Estimates, from a fitted model

Table. ML-estimated cell parameter a [Å].
CeTm₃S₄ (Pm-3n, #223): 5.85
Ca₀.₉₅Sm₀.₀₅Ge₂ (I4₁/amd, #141): 6.6
Na3SmCl6 (R-3): 9.4
ErAl5.83Fe6.17 (I4/mmm): 7.3
Cs₂Ca₂C₃O₉ (R3, #146): 7.1
Gd6Er23 (Fm-3m): 5.13
Au₀.₆₂Fe₀.₃₈ (Fm-3m, #225): 4.57
CrYTiAl (F-43m, #216): 7.0
Al₆.₀₆RuTb₆.₉₄ (P6₃/mmc, #194): 7.5
Na₂MgF₄ (I4/mmm, #139): 5.65
TmSbS (F-43m, #216): 4.14
TbMn6I6 (P6/mmm): 7.7
Lu₀.₃₇Dy₀.₆₃VO₄ (I4₁/amd, #141): 7.2
MnBeB (F-43m, #216): 4.75
KTlS (P4/nmm, #129): 4.97
HoCoSe (P4/nmm, #129): 4.39
Mg2B2MnPd5 (P4/mbm): 8.9
K2MoF6 (P-31m): 6.12
YbMn₁.₉₂Fe₀.₀₈Si₂ (I4/mmm, #139): 4.02
La₄HgIr (F-43m, #216): 14.1
VSiAs (P4/nmm, #129): 3.44
CuTi₁.₅₉Fe₀.₄₁S₄ (Fd-3m, #227): 10.6
CLaS₂ (R-3m, #166): 7.6
MnFeNi (Fm-3m, #225): 3.35
EuCoPO (P4/nmm, #129): 3.85
Dy₂SbO₂ (I4/mmm, #139): 3.85
CeRuIn₃ (I4mm, #107): 5.86
LuGe2Pt5 (I4/mmm): 6.8
BaLu₂NdO₅ (P4/mmm, #123): 5.53
KBa₃IrO₆ (R-3c, #167): 10.2
Sr₂CuTe₀.₈₄W₀.₁₆O₆ (I4/m, #87): 5.43
ZnSnP₁.₉₅N₀.₀₅ (I-42d, #122): 5.62